According to ML-r2SCAN+rVV10 with HSE06 band edges, the fluorite ThO2 (110)/cubic TiNiSn (110) interface has a valence band offset E_v(ThO2) − E_v(TiNiSn) of -3.79 eV.

At the ML-r2SCAN+rVV10 with HSE06 band edges level, I-42d AgAlSe2(110) on Fd-3m ZnFe2O4(110) shows a valence band offset E_v(AgAlSe2) − E_v(ZnFe2O4) of 1.14 eV.

At the ML-r2SCAN+rVV10 with HSE06 band edges level, I-42d ZnGeAs2(100) on Ima2 Sr2In2O5(100) shows a valence band offset E_v(ZnGeAs2) − E_v(Sr2In2O5) of 1.06 eV.

At the ML-r2SCAN+rVV10 with HSE06 band edges level, the InSe (0001) (P63/mmc)/fluorite CaF2 (111) interface shows a valence band offset E_v(InSe) − E_v(CaF2) of 3.93 eV.

According to ML-r2SCAN+rVV10 with HSE06 band edges, the orthorhombic BiInO3 (100)/cubic GaAs (111)A interface, fit 2 has a valence band offset E_v(BiInO3) − E_v(GaAs) of -2.10 eV.

According to ML-r2SCAN+rVV10 with HSE06 band edges, P2/c YTaO4(001) on P-6m2 InSe(0001) has a valence band offset E_v(YTaO4) − E_v(InSe) of -2.85 eV.

According to ML-r2SCAN+rVV10 with HSE06 band edges, the orthorhombic BaCO3 (001)/tetragonal HfO2 (100) interface has a valence band offset E_v(BaCO3) − E_v(HfO2) of -0.63 eV.

At the ML-r2SCAN+rVV10 with HSE06 band edges level, the cubic Tl2PtCl6 (111)/hexagonal MoSe2 (0001) interface, fit 2 shows a valence band offset E_v(Tl2PtCl6) − E_v(MoSe2) of -1.90 eV.

At the ML-r2SCAN+rVV10 with HSE06 band edges level, the tetragonal ZnSnP2 (100)/tetragonal PbTiO3 (100) interface shows a valence band offset E_v(ZnSnP2) − E_v(PbTiO3) of 0.44 eV.

At the ML-r2SCAN+rVV10 with HSE06 band edges level, the cubic PbSe (100)/cubic Ge (110) interface, fit 3 shows a valence band offset E_v(PbSe) − E_v(Ge) of -0.41 eV.

According to ML-r2SCAN+rVV10 with HSE06 band edges, Pnma BaCO3(101) on Pnma CaZrO3(010) has a valence band offset E_v(BaCO3) − E_v(CaZrO3) of -0.51 eV.

According to ML-r2SCAN+rVV10 with HSE06 band edges, the pyroxene-type BiGaO3 (001)/rhombohedral Ga2O3 (01-12) interface has a valence band offset E_v(BiGaO3) − E_v(Ga2O3) of 1.45 eV.

According to ML-r2SCAN+rVV10 with HSE06 band edges, the monoclinic HfS3 (001)/orthorhombic Y3TaO7 (010) interface has a valence band offset E_v(HfS3) − E_v(Y3TaO7) of 0.19 eV.

At the ML-r2SCAN+rVV10 with HSE06 band edges level, the rhombohedral NaTlO2 (10-14)/cubic La2Hf2O7 (110) interface shows a valence band offset E_v(NaTlO2) − E_v(La2Hf2O7) of 0.26 eV.

At the ML-r2SCAN+rVV10 with HSE06 band edges level, the TiO2 (101) (P42/mnm)/trigonal CaMg2As2 (0001) interface shows a valence band offset E_v(TiO2) − E_v(CaMg2As2) of -2.80 eV.

According to ML-r2SCAN+rVV10 with HSE06 band edges, the orthorhombic Zn2SnO4 (100) [spinel (110)]/cubic InAs (110) interface has a valence band offset E_v(Zn2SnO4) − E_v(InAs) of -2.04 eV.

According to ML-r2SCAN+rVV10 with HSE06 band edges, the tetragonal Pb2ZrTiO6 (110) [perovskite (100)]/tetragonal BaHI (001) interface has a valence band offset E_v(Pb2ZrTiO6) − E_v(BaHI) of 0.51 eV.

According to ML-r2SCAN+rVV10 with HSE06 band edges, the rock-salt MgO (100)/trigonal ZrSe2 (0001) interface has a valence band offset E_v(MgO) − E_v(ZrSe2) of -0.71 eV.

According to ML-r2SCAN+rVV10 with HSE06 band edges, F-43m BeSe(110) on R-3c Ba3W2O9(11-20) has a valence band offset E_v(BeSe) − E_v(Ba3W2O9) of 0.37 eV.

According to ML-r2SCAN+rVV10 with HSE06 band edges, the hexagonal AlN (10-10)/columbite CaNb2O6 (100) interface has a valence band offset E_v(AlN) − E_v(CaNb2O6) of 1.57 eV.

At the ML-r2SCAN+rVV10 with HSE06 band edges level, the cubic GaP (110)/orthorhombic PbZrO3 (001) interface shows a valence band offset E_v(GaP) − E_v(PbZrO3) of 1.70 eV.

At the ML-r2SCAN+rVV10 with HSE06 band edges level, the orthorhombic Gd3GaO6 (110)/cubic ScN (100) interface (remark: 4f levels left out) shows a valence band offset E_v(Gd3GaO6) − E_v(ScN) of -2.58 eV.

According to ML-r2SCAN+rVV10 with HSE06 band edges, the 4H SiC (11-20)/rhombohedral Bi2Se3 (0001) interface has a valence band offset E_v(SiC) − E_v(Bi2Se3) of -0.18 eV.

At the ML-r2SCAN+rVV10 with HSE06 band edges level, the tetragonal InGaSb2 (100) [zincblende (110)]/zinc-blende ZnTe (110) interface shows a valence band offset E_v(InGaSb2) − E_v(ZnTe) of 0.76 eV.

According to ML-r2SCAN+rVV10 with HSE06 band edges, the hexagonal AlN (10-10)/cubic RuSi (110) interface, fit 2 has a valence band offset E_v(AlN) − E_v(RuSi) of -2.67 eV.

At the ML-r2SCAN+rVV10 with HSE06 band edges level, the cubic KNiF3 (110)/cubic BeS (110) interface shows a valence band offset E_v(KNiF3) − E_v(BeS) of -2.71 eV.

At the ML-r2SCAN+rVV10 with HSE06 band edges level, the trigonal ZrSe2 (0001)/tetragonal Ba2SnO4 (001) interface shows a valence band offset E_v(ZrSe2) − E_v(Ba2SnO4) of 0.19 eV.

At the ML-r2SCAN+rVV10 with HSE06 band edges level, Fm-3m KH(100) on P-4m2 Si3Ge(110) [diamond structure (100)] shows a valence band offset E_v(KH) − E_v(Si3Ge) of -2.26 eV.

According to ML-r2SCAN+rVV10 with HSE06 band edges, the chalcopyrite AgGaTe2 (101)/hexagonal BN (0001) interface has a valence band offset E_v(AgGaTe2) − E_v(BN) of 1.65 eV.

At the ML-r2SCAN+rVV10 with HSE06 band edges level, the cubic KMgF3 (100)/tetragonal Cu2ZnGeSe4 (001) interface shows a valence band offset E_v(KMgF3) − E_v(Cu2ZnGeSe4) of -4.39 eV.

According to ML-r2SCAN+rVV10 with HSE06 band edges, I-42m NiSi3P4(102) on F-43m GaN(110) has a valence band offset E_v(NiSi3P4) − E_v(GaN) of 2.18 eV.

According to ML-r2SCAN+rVV10 with HSE06 band edges, the mullite-type Bi2Al4O9 (010)/rhombohedral CsICl2 (01-12) interface, fit 2 has a valence band offset E_v(Bi2Al4O9) − E_v(CsICl2) of 0.11 eV.